A fitted model's guesses

crystal & theory & remark & ideal work of separation (W_sep) [J m⁻²] \\
\hline
I41md TaAs(101) on R-3m Sb(0001) & ML-r²SCAN+rVV10 & this method failed a lab check & 1.13 \\
Fm3̄m SrTe(100)/P4/mmm TiAlN₂(001) [rock salt (100)] interface & ML-r²SCAN+rVV10 & this method failed a lab check & 0.77 \\
I4/mmm SnF₄(001)/P6₃/mmc Re(101̄0) interface & ML-r²SCAN+rVV10 & this method failed a lab check & 1.16 \\
Pnma SrNbO₃(010)/P4/mmm PdHg(101) interface & ML-r²SCAN+rVV10 & this method failed a lab check & 1.71 \\